Machine-learning estimates, not calculations

S_C–S_C in 4H-SiC was studied in ML-predicted HSE06, where its Eb (neutral pair from neutral constituents, positive = bound) equals 0.27 eV. Within ML-HSE06, Cu_Hf–Fe_Hf in monoclinic HfO2 is found to have an Eb (neutral pair from neutral constituents, positive = bound) of 0.62 eV. Within ML-estimated HSE06, V_O–Cu_i in cubic Sc2O3 is found to have an Eb (V_O (q = +1) + Cu_i (q = +1) ⇌ (V_O-Cu_i) (q = +2), positive = bound) of 0.36 eV. Within ML-HSE06, C on N's site next to interstitial Co in wurtzite AlN (P63mc) is found to have an Eb (neutral pair from neutral constituents, positive = bound) of 4.11 eV. Hf_B–O_N in h-BN (No. 194) was studied in ML-HSE06, where its Eb (Hf_B (q = +1) + O_N (q = +1) ⇌ (Hf_B-O_N) (q = +2), positive = bound) equals -0.26 eV. Within ML-HSE06, N_O–Y_Al in θ-Al2O3 (remark: shallow levels aren't counted) is found to have a trap depth Ec − Et (-/0) of 3.84 eV. Y_Ga–Zn_Ga in GaN was studied in estimated HSE06, where its Eb (Y_Ga (q = 0) + Zn_Ga (q = 0) ⇌ (Y_Ga-Zn_Ga) (q = 0), positive = bound) equals 0.12 eV. Within ML-predicted r2SCAN, Li migration by the vacancy mechanism in C (Fd-3m) (diamond-cubic, on C's site, paired with a vacancy of C, charge -3) is found to have a migration barrier of 7.1 eV. Within ML-predicted HSE06, Ge_Hf–Ta_Hf in ordered Hf0.5Zr0.5O2 (No. 7) (atomically ordered alloy) (remark: shallow levels aren't counted) is found to have a trap depth Ec − Et (2-/-) of 0.64 eV. Ca on Ga's site next to Sr on Ga's site in β-Ga2O3 (C2/m) was studied in ML-estimated HSE06, where its Eb (Fermi level in the middle of the gap, positive = bound) equals -0.37 eV. Within ML-HSE06, Fe_Y–N_O in cubic Y2O3 (No. 206) is found to have an Eb (Fe_Y (q = 0) + N_O (q = +4) ⇌ (Fe_Y-N_O) (q = +4), positive = bound) of 1.45 eV. Cl on O's site next to Ge on La's site in rhombohedral LaAlO3 (R-3c) was studied in ML-HSE06 (remark: shallow levels aren't counted), where its trap level Et − Ev (0/2+) equals 3.43 eV. Within ML-predicted HSE06, Br_O–F_i in ZnO (remark: shallow levels aren't counted) is found to have a trap level Et − Ev (0/+) of 0.12 eV. P migration by the interstitial mechanism in SiO2 (P3221) (α-quartz, charge +5) was studied in ML-estimated r2SCAN, where its migration barrier equals 1.93 eV. Al on In's site next to O on As's site in CuAu-I ordered InGaAs2 (P-4m2) (an ordered alloy) was studied in ML-estimated HSE06, where its Eb (Al_In (q = 0) + O_As (q = +1) ⇌ (Al_In-O_As) (q = +1), positive = bound) equals 0.16 eV. Be_B–N_i in c-BAs was studied in ML-predicted HSE06 (remark: shallow levels aren't counted), where its trap depth Ec − Et (2-/-) equals 0.38 eV. Within surrogate HSE06, B_In–Be_In in bixbyite In2O3 (No. 206) (remark: shallow levels aren't counted) is found to have a trap level Et − Ev (0/+) of 1.09 eV. Within ML-HSE06, Ga on Be's site next to N on O's site in wurtzite BeO (P63mc) (remark: shallow levels aren't counted) is found to have a trap depth Ec − Et (0/+) of 8.15 eV. Within ML-estimated HSE06, C migration by the interstitial mechanism in HfSiO4 (I41/amd) (zircon-type, charge +2) is found to have a migration barrier of 1.82 eV. Cu migration by the vacancy mechanism in ZnTe (F-43m) (zinc-blende, on Zn's site, paired with a vacancy of Zn, charge -2) was studied in ML-predicted r2SCAN, where its migration barrier equals 1.26 eV. Within ML-predicted HSE06, F_i–Li_i in Si (remark: shallow levels aren't counted) is found to have a trap level Et − Ev (0/2+) of 0.29 eV. I migration by the interstitial mechanism in Si2N2O (Cmc21) (orthorhombic, charge 0) was studied in ML-estimated r2SCAN, where its migration barrier equals 0.65 eV. Within ML-HSE06, B on Ga's site next to W on Ga's site in zinc-blende GaAs (F-43m) is found to have an Eb (neutral pair from neutral constituents, positive = bound) of 0.06 eV. Within ML-predicted HSE06, Cd_Sn–La_Sn in alpha-SnO is found to have an Eb (Cd_Sn (q = 0) + La_Sn (q = -1) ⇌ (Cd_Sn-La_Sn) (q = -1), positive = bound) of 0.5 eV.